Surrogate-model predictions

A complex of substitutional Y on the Ga sublattice and a vacant As site in zinc-blende GaAs (F-43m) was studied in surrogate HSE06, where its binding energy evaluated at the conduction band's bottom equals 0.86 eV.
Within surrogate HSE06, a vacancy of In next to interstitial K in InGaZnO4 (P2/m) (an ordered alloy) is found to have an equilibrium binding energy at the valence band's top of 1.33 eV.
Within estimated HSE06, the Hf_W-Re_W complex in 2H-WSe2 is found to have a binding energy (Fermi level at the conduction band's bottom) of 0.46 eV.
Interstitial O next to interstitial vanadium (V, which isn't a vacancy) in diamond cubic Si (Fd-3m) was studied in estimated HSE06 (remark: shallow levels aren't counted), where its transition level above valence band (+1/0) equals 1.1 eV.
A single Te atom replacing O and the Zn-on-Y substitution side by side in C-type Y2O3 was studied in ML-estimated HSE06, where its binding energy for all-neutral constituents equals 2.56 eV.
Co_Au bound to a nearest-neighbour Au vacancy in Au (fcc) was studied in ML-estimated r2SCAN, where its migration barrier equals 0.65 eV.
The nearest-neighbour pair of an interstitial C atom and a single La atom replacing Ca in cubic CaF2 was studied in ML-estimated HSE06 (remark: shallow levels aren't counted), where its ε(+1/0) above the valence band maximum equals 5.47 eV.
Br migration by the interstitial mechanism in La2O3 (P-3m1) (hexagonal, charge +1) was studied in ML-predicted HSE06, where its energy barrier for diffusion (excluding formation) equals 1.06 eV.
Within ML-HSE06, the P_N-Ni_i pair in cubic BN is found to have a stabilization energy of the pair in P_N(0) + Ni_i(+1) → P_N–Ni_i(+1) of 0.41 eV.
The Cd_Hf-N_i complex in hafnon, HfSiO4 was studied in ML-HSE06, where its energy gain upon Cd_Hf(-2) + N_i(-1) → Cd_Hf–N_i(-3) equals -0.7 eV.
Within ML-estimated HSE06, Mn on the Al site beside Mn on the Al site in wurtzite AlN (P63mc) is found to have a binding energy of the complex formed via Mn_Al(-1) + Mn_Al(-1) → Mn_Al–Mn_Al(-2) of -0.32 eV.
A complex of Ga on the Si site and a Na_i interstitial in zinc-blende SiGe (F-43m) (an ordered alloy) was studied in ML-HSE06, where its binding energy when E_F lies at the valence band's top equals 0.44 eV.